formula	symmetry	method	R(450 nm) [%]
Zr$_{2}$Co$_{2}$Sn$_{2}$P$_{3}$Se$_{3}$	Pnma, no. 62	ML-r2SCAN+rVV10	46.2
MnNiPt	P-1, no. 2	ML-DFT-r2SCAN	59.5
Zr$_{3}$Ti$_{2}$GaTe$_{7}$	P2$_{1}$/m, no. 11	ML-DFT-r2SCAN	37.4
CaAlGa$_{3}$Cu	P-3m1, no. 164	ML-DFT-r2SCAN	67.1
La$_{3}$Nb$_{7}$Al$_{7}$Ni$_{4}$Sn	Amm2, no. 38	ML-DFT-r2SCAN	54.0
LaOs2B2	Fddd	ML-DFT-r2SCAN	47.4
ScIn5Fe12Tc	R-3m	ML-DFT-r2SCAN	52.4
Cr$_{2}$Rh	I4/mmm, no. 139	ML-DFT-r2SCAN	59.9
AuRh₄La₂Te₃	P3̄m1	ML-DFT-r2SCAN	43.8
MgPdTe	F-43m, no. 216	ML-DFT-r2SCAN	38.0
Ba$_{2}$PtAl$_{4}$Si$_{3}$	P-4m2, no. 115	ML-DFT-r2SCAN	52.6
HfCoPtIn	F-43m, no. 216	ML-DFT-r2SCAN	45.9
CePd2Si2	I4/mmm	ML-DFT-r2SCAN	39.6
La$_{8}$AuAl$_{2}$	C2/m, no. 12	ML-DFT-r2SCAN	63.5
Hf$_{2}$Ag	P-31m, no. 162	ML-DFT-r2SCAN	53.7
BeSb	Pmma, no. 51	ML-r2SCAN+rVV10	41.1
Zn2GeAl8	C2/m	ML-DFT-r2SCAN	87.8
Au$_{3}$CaPd$_{8}$	R3m, no. 160	ML-DFT-r2SCAN	54.2
Ca$_{2}$Ni$_{3}$Ga$_{4}$Al	P-4m2, no. 115	ML-DFT-r2SCAN	49.8
Zn2CuAl8	C2/m	ML-DFT-r2SCAN	85.2
Pd$_{8}$AgBi$_{2}$	P4mm, no. 99	ML-DFT-r2SCAN	57.2
ZnTiPt$_{2}$Cu	I-4m2, no. 119	ML-DFT-r2SCAN	52.3
Ir$_{2}$CuZn$_{3}$	Cmmm, no. 65	ML-DFT-r2SCAN	51.1
Hf$_{2}$Ta$_{2}$Cu	I4/mmm, no. 139	ML-DFT-r2SCAN	49.8
BaOSb	P2$_{1}$/m, no. 11	ML-r2SCAN+rVV10	29.8
Sr$_{3}$Zr$_{28}$C$_{9}$S$_{4}$N$_{18}$	P4/mmm, no. 123	ML-DFT-r2SCAN	26.8
Ba$_{2}$La$_{2}$Y$_{3}$Sn$_{3}$Au$_{12}$	P-62m, no. 189	ML-DFT-r2SCAN	44.7
ZrNiIn	Pmma, no. 51	ML-DFT-r2SCAN	52.2
SrCaAuIn	F-43m, no. 216	ML-DFT-r2SCAN	48.7
LaIr$_{2}$In$_{7}$	I4/mmm, no. 139	ML-DFT-r2SCAN	49.9
HoAu$_{2}$Ge$_{2}$	P4/nmm, no. 129	ML-DFT-r2SCAN	55.9
Ho$_{3}$Tl$_{5}$	Cmcm, no. 63	ML-DFT-r2SCAN	57.0